Machine-learning estimates, not calculations

With ML-predicted r²SCAN+rVV10, we obtain for orthorhombic Ir2Si(001) on top of cubic TmAu(100) a W_sep of 4.1 J m-2. With ML-predicted r²SCAN+rVV10, we obtain for Fm-3m Co2MnSi(110) on Fm-3m Co2FeAl(111) a W_sep of 4.3 J m-2. With ML-predicted r²SCAN+rVV10, we obtain for Pnma LaGaO3(100) on R-3m KPrO2(10-14) a W_sep of 0.9 J m-2. Calculations on tetragonal Ta2Ni(110) on top of rhombohedral Ga2O3(0001) with ML-predicted r²SCAN+rVV10 (remark: this method failed a lab check: work of separation) yield a W_sep of 4 J m-2. With ML-predicted r²SCAN+rVV10, we obtain for cubic Au(111) on top of cubic TbTe(100) a W_sep of 1.7 J m-2. Calculations on P4/nmm LaCuOS(001) on C2/m As2Te3(100) with ML-predicted r²SCAN+rVV10 yield a W_sep of 0.6 J m-2. Calculations on hexagonal Zr(0001) on top of tetragonal BiOBr(001) with ML-predicted r²SCAN+rVV10 (remark: this method failed a lab check: work of separation) yield a W_sep of 1 J m-2. With ML-predicted r²SCAN+rVV10, we obtain for rhombohedral Pt3Te4(0001) on top of orthorhombic Ta3N5(001) (remark: this method failed a lab check: work of separation) a W_sep of 0.7 J m-2.